Output of a DFT surrogate:

| crystal | space group | system | method | remark | result |
|---|---|---|---|---|---|
| tetragonal Ag2Rb2Te4Ti | P42/mcm | - | ML-r2SCAN+rVV10 | - | heat of formation -0.82 eV per atom |
| trigonal BC5Cu6N2 | P3m1 | (0001)-oriented surface | ML-r2SCAN+rVV10 | - | surface energy σ 0.60 J/m2 |
| monoclinic Ag7Al16Cu8S32Sb | Cm | - | ML-r2SCANh | - | heat of formation -0.92 eV per atom |
| CuPd(110) on PbO(001) (litharge structure) | - | - | ML-r2SCAN+rVV10 with HSE06 band edges | - | E_c − E_F at the interface 0.82 eV |
| tetragonal Co2GaSbTa2 | I-42d | - | ML-r²SCAN | without LO-TO splitting | maximum zone-center phonon frequency (no LO-TO splitting) 298 1/cm |
| trigonal AgCl5Li4 | P3m1 | (11-20)-oriented surface | ML-r²SCAN | - | surface energy σ 0.25 J/m2 |
| Ag3Ge2 | R-3m | - | ML-r²SCAN | - | heat of formation 0.19 eV per atom |
| amorphous zinc aluminum hafnium oxide (Zn0.5Al0.25Hf0.25O1.375) | - | - | ML-r2SCAN+rVV10 | a learned potential made the glass | energy of formation ΔE_f -2.65 eV per atom |
| rhombohedral S8Ti4V | R-3m | (0001)-oriented surface | ML-r²SCAN | - | vacuum work function 4.09 eV |
| trigonal Nb2TcW6 | P-3m1 | (10-11)-oriented surface | ML-r²SCAN | - | vacuum work function 4.01 eV |
| amorphous S89Y11 oxide | - | - | ML-r²SCAN | a learned potential made the glass | per-atom formation energy -2.17 eV per atom |
| Pt3Sn(111) bonded to YF3(010) (β-YF3 type) | - | - | ML-r2SCAN+rVV10 | this method failed a lab check | ideal work of separation 0.40 J/m2 |
| I4/mcm Mo5Si3(101) on Pnma GeSe(100) | - | - | ML-r2SCAN+rVV10 with HSE06 band edges | this method failed a lab check | E_c − E_F at the interface 0.47 eV |
| monoclinic Ge2O6Ta | Pc | C_{Ta} | ML-r2SCAN with HSE06 band edges | further charges may be stable | (+/0) level relative to the valence band maximum 0.93 eV |
| amorphous titanium strontium yttrium oxide (Ti0.68Sr0.27Y0.05O1.705) | - | - | ML-r2SCAN+rVV10 | a learned potential made the glass | E 93 GPa |
| orthorhombic nickel metavanadate | Pbcn | Va_{Ni} (q = 0), Ni-rich growth conditions | ML-r²SCAN | - | E_form 4.86 eV |